A fitted model's guesses for known or invented materials (not first-principles results)

Q: What does ML-DFT (r2SCAN) give for K₁₅Ga₂Bi₃Te₁₅ (space group P2₁3) (remark: without LO-TO splitting)?
A: The highest optical phonon frequency at Γ is 200 cm⁻¹.

Q: What does ML-r2SCAN+U give for ZnBO₃ (space group C2/c) (remark: without LO-TO splitting)?
A: The highest optical phonon frequency at Γ is 1381 cm⁻¹.

Task: estimate the ML-DFT (r2SCAN) result for Mg₃Te₂O₉ (space group R-3c) (remark: without LO-TO splitting).
Answer: highest optical phonon frequency at Γ 785 cm⁻¹

Q: What does ML-DFT (r2SCAN) give for SrPd(VO₄)₂ (space group C2/m) (remark: without LO-TO splitting)?
A: The highest optical phonon frequency at Γ is 956 cm⁻¹.

Task: estimate the ML-r2SCAN+rVV10 result for BaLu₂O₄ (space group C2/c) (remark: without LO-TO splitting).
Answer: highest optical phonon frequency at Γ 599 cm⁻¹

Q: What does ML-r2SCAN+U+rVV10 give for Ba3Sr4Ca2Te9 (space group Pmm2) (remark: without LO-TO splitting)?
A: The highest optical phonon frequency at Γ is 171 cm⁻¹.

Q: What does ML-DFT (r2SCAN) give for Ca4Ta6O19 (space group I23) (remark: without LO-TO splitting)?
A: The highest optical phonon frequency at Γ is 863 cm⁻¹.

Q: What does ML-r2SCAN+U give for Sr₄MnO₅ (space group Pna2₁) (remark: without LO-TO splitting)?
A: The highest optical phonon frequency at Γ is 511 cm⁻¹.

Q: What does ML-DFT (r2SCAN) give for TlY₃F₁₀ (space group Fm-3m) (remark: without LO-TO splitting)?
A: The highest optical phonon frequency at Γ is 492 cm⁻¹.

Q: What does ML-DFT (r2SCAN) give for K6MgNb3In2O12 (space group Cc) (remark: without LO-TO splitting)?
A: The highest optical phonon frequency at Γ is 807 cm⁻¹.

Task: estimate the ML-r2SCAN+U result for Pr₂MnTiO₆ (space group P2₁/c) (remark: without LO-TO splitting).
Answer: highest optical phonon frequency at Γ 667 cm⁻¹

Q: What does ML-PBE0 give for Mg₅ZrSnO₈ (space group P-4m2) (remark: without LO-TO splitting)?
A: The highest optical phonon frequency at Γ is 673 cm⁻¹.

Q: What does ML-DFT (r2SCAN) give for K₂Ru₂(SeO₃)₃F₂ (space group Cm) (remark: without LO-TO splitting)?
A: The highest optical phonon frequency at Γ is 863 cm⁻¹.

Q: What does ML-DFT (r2SCAN) give for LaMg₃As₃ (space group Pnma) (remark: without LO-TO splitting)?
A: The highest optical phonon frequency at Γ is 316 cm⁻¹.

Q: What does ML-HSEsol give for Sr2Mg3S5 (space group Pnnm) (remark: without LO-TO splitting)?
A: The highest optical phonon frequency at Γ is 404 cm⁻¹.

Task: estimate the ML-DFT (r2SCAN) result for CaIrTeO₆ (space group P-31c) (remark: without LO-TO splitting).
Answer: highest optical phonon frequency at Γ 692 cm⁻¹

Q: What does ML-DFT (r2SCAN) give for LaTeF (space group P6₃/mmc) (remark: without LO-TO splitting)?
A: The highest optical phonon frequency at Γ is 275 cm⁻¹.

Q: What does ML-r2SCAN+U give for MnGaBr₅ (space group C2/c) (remark: without LO-TO splitting)?
A: The highest optical phonon frequency at Γ is 288 cm⁻¹.

Q: What does ML-r2SCAN+U give for Co₃B₇O₁₃I (space group F-43c) (remark: without LO-TO splitting)?
A: The highest optical phonon frequency at Γ is 1215 cm⁻¹.

Q: What does ML-r2SCAN+rVV10 give for Ag₂Mg₃Te₄ (space group P-43m) (remark: without LO-TO splitting)?
A: The highest optical phonon frequency at Γ is 271 cm⁻¹.

Task: estimate the ML-r2SCAN+rVV10 result for Mg₂Be₃Cd₁₅S₂₀ (space group P2₁) (remark: without LO-TO splitting).
Answer: highest optical phonon frequency at Γ 517 cm⁻¹

Q: What does ML-DFT (r2SCAN) give for Ba₃Te₆Pb₄O₂₀ (space group Cmcm) (remark: without LO-TO splitting)?
A: The highest optical phonon frequency at Γ is 784 cm⁻¹.

Task: estimate the ML-r2SCAN+rVV10 result for BaSrZnAs2 (space group Cmc21) (remark: without LO-TO splitting).
Answer: highest optical phonon frequency at Γ 206 cm⁻¹

Q: What does ML-DFT (r2SCAN) give for CaAg₂WS₄ (space group Cm) (remark: without LO-TO splitting)?
A: The highest optical phonon frequency at Γ is 417 cm⁻¹.